# ML estimates for known or invented materials (not simulated directly)

| compound | symmetry | case | functional | ionization potential [eV] |
|---|---|---|---|---|
| gallium vanadate(001) surface | C2/m | from the bulk band edges | ML-HSE06 | 8.08 |
| Sb2Se2S | C2/m | (001) surface, from the bulk band edges | ML-r²SCAN+rVV10 | 5.28 |
| Si7Se4S10(010) surface | Ibam | from the bulk band edges | ML-HSE06 | 6.45 |
| NaN·2H2O(100) surface | P2_1/c | from the bulk band edges | ML-HSE06 | 5.86 |
| scandia(010) surface | P2_1/c | from the bulk band edges | ML-r²SCAN | 5.89 |
| Y6TeO12(0001) surface | R-3 | from the bulk band edges | ML-r²SCAN | 6.51 |
| Ga2BP3O12(11-20) surface | P6_3/m | from the bulk band edges | ML-r²SCAN+U | 9.82 |
| SrZnSbF(101) surface | P4/nmm | from the bulk band edges | ML-r²SCAN | 3.43 |